# Surrogate-model predictions for known or invented materials

Pb$_{3}$Th [No. 221], Pb_Th + Th_Pb antisite pair, charge: 0 by ML-DFT-r2SCAN → site-exchange energy for two neighboring atoms 1.85 eV
InSr$_{2}$Sb$_{2}$F(112) [No. 132] by ML-r2SCAN+rVV10 → IP 3.92 eV
Co$_{3}$Mo [No. 194] by ML-DFT-r2SCAN → α$_{V}$/3 at 300 K 9.5 ×10⁻⁶ K⁻¹
BaSnGe [Pnma], (201) surface by ML-DFT-r2SCAN → E$_{surf}$ 0.43 J/m²
β-Al$_{0.75}$Ga$_{1.25}$O$_{3}$/β-In$_{0.25}$Ga$_{1.75}$O$_{3}$, pseudomorphic on β-Al$_{1.5}$In$_{0.25}$Ga$_{0.25}$O$_{3}$(010) by an ML model of a dielectric-dependent hybrid + SOC (remark: this method failed a lab check) → CBO (β-In$_{0.25}$Ga$_{1.75}$O$_{3}$ − β-Al$_{0.75}$Ga$_{1.25}$O$_{3}$) -1.09 eV
BiHg$_{2}$GaLi$_{8}$Se$_{6}$ [No. 36] by ML-GW (G0W0 from r2SCAN) → predicted VBM–CBM gap 1.75 eV
RuSrSi$_{2}$(22-1) [No. 11] by ML-DFT-r2SCAN → E$_{surf}$ 1.14 J/m²
FeS$_{2}$C$_{2}$P$_{2}$ [No. 12] by ML-r2SCAN+rVV10 → CBM effective mass 1.39 m₀
Ni$_{15}$Co$_{2}$Y$_{2}$(0001) [No. 166] by ML-RPBE → ΔE_H (RPBE) -0.60 eV
Lu$_{2}$S$_{3}$(012) [No. 70] by ML-r2SCAN+rVV10 → E$_{surf}$ 0.78 J/m²
TiNi2Ga on CdSe(0001) by ML-r2SCAN with HSE06 band edges (remark: this method failed a lab check) → Schottky barrier Φ$_{n}$ -0.48 eV
CaMg$_{2}$As$_{2}$(0001) grown on Sr$_{2}$NBr(10-14) by ML-r2SCAN+rVV10 with HSE06 band edges → VBO (CaMg$_{2}$As$_{2}$ − Sr$_{2}$NBr) 0.99 eV
Au [Fm-3m], dilute As solute by ML-DFT-r2SCAN → enthalpy of solution from the pure element 0.94 eV
Pnma YCrO3(001)/P4/mmm K2PtCl4(111) by ML-r2SCAN+rVV10 with HSE06 band edges → VBO (YCrO$_{3}$ − K$_{2}$PtCl$_{4}$) 0.72 eV
ScSb$_{3}$Te$_{6}$ [No. 2], V$_{Te}$ defect by ML-DD-RSH-CAM (remark: further charges may be stable) → (+1/0) thermodynamic transition level above the valence band edge 0.36 eV
HgMg$_{2}$Na$_{3}$F$_{9}$ [No. 156] by ML-DFT-r2SCAN → predicted VBM–CBM gap 3.51 eV
PtMgCuO$_{4}$ [No. 74] by ML-DFT-r2SCAN (remark: without LO-TO splitting) → ω$_{max}$(Γ) 643 cm⁻¹
BiNb$_{6}$Sb [No. 200] by ML-DFT-r2SCAN → unscreened plasma frequency 2.13 eV
Ti$_{4}$Y$_{2}$O$_{11}$ [No. 15] by ML-DFT-r2SCAN (remark: without LO-TO splitting) → ω$_{max}$(Γ) 824 cm⁻¹
BaAu3GaS4 [Pnna], neutral S vacancy, S-rich by ML-DFT-r2SCAN → ΔE$_{f}$ 2.04 eV
W$_{2}$Y$_{3}$SbO$_{12}$ [No. 7] by ML-DFT-r2SCAN → predicted VBM–CBM gap 2.16 eV
IrGa on Si(110) by ML-r2SCAN with HSE06 band edges (remark: this method failed a lab check) → Schottky barrier Φ$_{n}$ 0.64 eV
CrMgCa$_{2}$O$_{6}$ [No. 14], V$_{Mg}$ migration, ion charge: 2, path: the easiest by ML-HSE06 on a learned potential's paths → E$_{m}$ 2.52 eV
monolayer ZrS2 on VTe2 by ML-r2SCAN+rVV10 with HSE06 band edges (remark: this method failed a lab check) → Schottky barrier Φ$_{n}$ 0.27 eV